Crystal & Method & Remark & Barrier height Φ$_{Bn}$ [eV] \\
\hline
CoSi$_{2}$ (110)–1L WSi$_{2}$N$_{4}$ interface & ML-r2SCAN+rVV10 with HSE06 band edges & this method failed a lab check & 1.78 \\
Sc (0001)–1L phosphorene interface & ML-r2SCAN+rVV10 with HSE06 band edges & this method failed a lab check & 0.79 \\
In (001)–1L MoSSe (S side down) interface & ML-r2SCAN+rVV10 with HSE06 band edges & this method failed a lab check & 0.26 \\
AuIn$_{2}$ (111)–1L antimonene interface & ML-r2SCAN+rVV10 with HSE06 band edges & this method failed a lab check & 0.73 \\
monolayer phosphorene on Co(10-10) & ML-r2SCAN+rVV10 with HSE06 band edges & this method failed a lab check & 0.61 \\
monolayer SnO on Cu3Au(111) & ML-r2SCAN+rVV10 with HSE06 band edges & this method failed a lab check & 1.48 \\
monolayer PdS2 on NbSe2 & ML-r2SCAN+rVV10 with HSE06 band edges & this method failed a lab check & 1.49 \\
monolayer WSi2N4 on RuO2(110) & ML-r2SCAN+rVV10 with HSE06 band edges & this method failed a lab check & 2.06 \\
Ag (110)–1L PdSe$_{2}$ interface & ML-r2SCAN+rVV10 with HSE06 band edges & this method failed a lab check & 0.69 \\
AuIn$_{2}$ (111)–1L ZrNCl interface & ML-r2SCAN+rVV10 with HSE06 band edges & this method failed a lab check & 0.16 \\
monolayer arsenene on TiC(100) & ML-r2SCAN+rVV10 with HSE06 band edges & this method failed a lab check & 0.71 \\
Td-MoTe$_{2}$–1L SnS interface & ML-r2SCAN+rVV10 with HSE06 band edges & this method failed a lab check & 1.62 \\
HfTe$_{2}$–1L BiOCl interface & ML-r2SCAN+rVV10 with HSE06 band edges & this method failed a lab check & 0.19 \\
monolayer phosphorene on NbC(100) & ML-r2SCAN+rVV10 with HSE06 band edges & this method failed a lab check & 0.17 \\
Mo (111)–1L TiS$_{3}$ interface & ML-r2SCAN+rVV10 with HSE06 band edges & this method failed a lab check & 0.05 \\
Fe (110)–1L arsenene interface & ML-r2SCAN+rVV10 with HSE06 band edges & this method failed a lab check & 0.79 \\